bilayer FeS by ML-r2SCAN+rVV10 (remark: this method failed a lab check) → work of separation 0.329 J m-2
bilayer Pt2TlS3 by ML-r2SCAN+rVV10 (remark: this method failed a lab check) → work of separation 0.486 J m-2
bilayer NbVTe4 by ML-r2SCAN+rVV10 (remark: this method failed a lab check) → work of separation 0.359 J m-2
bilayer TaS2Cl2 by ML-r2SCAN+rVV10 (remark: this method failed a lab check) → work of separation 0.228 J m-2
bilayer WZnI5 by ML-r2SCAN+rVV10 (remark: this method failed a lab check) → work of separation 0.215 J m-2
bilayer Mg3Si4O10(OH)2 by ML-r2SCAN+rVV10 (remark: this method failed a lab check) → work of separation 0.247 J m-2
bilayer NbNi2Te2 by ML-r2SCAN+rVV10 (remark: this method failed a lab check) → work of separation 0.376 J m-2
bilayer YAgP2Se6 by ML-r2SCAN+rVV10 (remark: this method failed a lab check) → work of separation 0.249 J m-2
bilayer SnAs2S4 by ML-r2SCAN+rVV10 (remark: this method failed a lab check) → work of separation 0.297 J m-2
bilayer ScPSe4 by ML-r2SCAN+rVV10 (remark: this method failed a lab check) → work of separation 0.249 J m-2
bilayer V2Te3 by ML-r2SCAN+rVV10 (remark: this method failed a lab check) → work of separation 0.343 J m-2
bilayer CoOI2 by ML-r2SCAN+rVV10 (remark: this method failed a lab check) → work of separation 0.280 J m-2